{"formula": "CsTl3Sn4S6", "sg": "P-1", "xc": "ML-DFT-HSE06", "electronic permittivity": 7.9}
{"formula": "Na2TeCl6", "sg": "R-3", "xc": "ML-DFT-HSE06", "electronic permittivity": 3.3}
{"formula": "BaGa2SiSe6", "sg": "P1", "xc": "ML-DFT-HSE06", "electronic permittivity": 6.0}
{"formula": "ordered Mg0.5Cd0.5SiAg2S2O2", "sg": "P2_1", "xc": "ML-r²SCAN and r²SCAN+rVV10", "electronic permittivity": 4.8}
{"formula": "PbS2", "sg": "P4_32_12", "xc": "ML-DFT-r2SCAN", "electronic permittivity by r2SCAN": 9}
{"formula": "K3WN3", "sg": "Cc", "xc": "ML-DFT-r2SCAN", "electronic permittivity": 4.1}
{"formula": "CsCuTiSeS2", "sg": "C222_1", "xc": "ML-DFT-r2SCAN", "electronic permittivity by r2SCAN": 5.3}
{"formula": "ordered GeSe1.5S0.5", "sg": "Cm", "xc": "ML-DFT-HSE06", "electronic permittivity": 5.1}
{"formula": "NaSbO3", "sg": "C2/c", "xc": "ML-r²SCANh", "electronic permittivity": 3.0}
{"formula": "Na4CaOs3O12", "sg": "P3", "xc": "ML-DFT-r2SCAN", "electronic permittivity by r2SCAN": 5.1}
{"formula": "BaEu2(P2O7)F2", "sg": "Pmmn", "xc": "ML-r²SCAN+U and HSE06", "electronic permittivity": 2.8}
{"formula": "Rb16La7Ce8ScS32", "sg": "P-1", "xc": "ML-HSE06, on the structure from r²SCAN+rVV10", "electronic permittivity in HSE06": 4.0}
{"formula": "Li4Fe3GaO8", "sg": "P-4m2", "xc": "ML-DFT-r2SCAN", "electronic permittivity": 4.9}
{"formula": "FeH2P3O10", "sg": "P-1", "xc": "ML-DFT-HSE06", "electronic permittivity": 2.7}
{"formula": "BiTa3O9", "sg": "P2_1/m", "xc": "ML-DFT-r2SCAN", "electronic permittivity by r2SCAN": 5.5}
{"formula": "BaCa2Si3O9", "sg": "P-1", "xc": "ML-DFT-HSE06", "electronic permittivity": 2.8}
{"formula": "Ca3DyRhO6", "sg": "R-3c", "xc": "ML-DFT-r2SCAN", "electronic permittivity": 4.5}
{"formula": "LiSO2(PO4)", "sg": "P2_1/c", "xc": "ML-DFT-r2SCAN", "electronic permittivity": 2.3}
{"formula": "LiPSe3", "sg": "R-3c", "xc": "ML-r²SCANh", "electronic permittivity": 5.9}
{"formula": "PN", "sg": "I4_1md", "xc": "ML-DFT-HSE06", "electronic permittivity": 5.2}
{"formula": "FeF3", "sg": "C2/m", "xc": "ML-DFT-r2SCAN", "electronic permittivity by r2SCAN": 2.6}
{"formula": "SrCaZnAs2", "sg": "Cmc2_1", "xc": "ML-r²SCAN and r²SCAN+rVV10", "electronic permittivity": 9}
{"formula": "SrCuTeF", "sg": "P4/nmm", "xc": "ML-DFT-HSE06", "electronic permittivity": 5.6}
{"formula": "MgMoO4", "sg": "P2/c", "xc": "ML-DFT-r2SCAN", "electronic permittivity by r2SCAN": 4.5}
{"formula": "Ca2Ru3O8", "sg": "C2/m", "xc": "ML-DFT-HSE06", "electronic permittivity": 5.5}
{"formula": "LiMg3AlTe5", "sg": "C222", "xc": "ML-r²SCAN and r²SCAN+rVV10", "electronic permittivity": 5.2}
{"formula": "SnYMnSe3", "sg": "Pnma", "xc": "ML-r²SCAN+rVV10 and HSE06", "electronic permittivity": 9}
{"formula": "ordered Mg0.25Cd0.75AlSbTe", "sg": "R3m", "xc": "ML-HSE06, on the structure from r²SCAN+rVV10", "electronic permittivity in HSE06": 8}
{"formula": "Sr2CrOsO6", "sg": "I4/m", "xc": "ML-r²SCAN+U and HSE06", "electronic permittivity": 5.6}
{"formula": "BaCu2S2", "sg": "Pnma", "xc": "ML-DFT-r2SCAN", "electronic permittivity by r2SCAN": 8}
{"formula": "EuI2", "sg": "C2/m", "xc": "ML-r²SCAN+U+rVV10 and HSE06", "electronic permittivity": 3.7}
{"formula": "ErTl3CdSe4", "sg": "P6_3/mcm", "xc": "ML-DFT-HSE06", "electronic permittivity": 9}